Rough figures, taken from calculations and perturbed at random

Q: What does approximate HSE06 give for a Be-for-Ga substitution adjacent to F in an interstitial position (Be_Ga–F_i) in gallium nitride (remark: Be_Ga–F_i can rearrange into a lower defect)?
A: The transition level above valence band (0/-1) is 1.42 eV.